TaS₂ (0001)/Sr₃As₄ (010)
functional: ML-r2SCAN+rVV10 with HSE06 band edges
remark: this method failed a lab check
Schottky barrier to the conduction band: 0.71 eV

Sr3Rh3P (C2/m)
functional: ML-r2SCAN
predicted E_g: 0.00 eV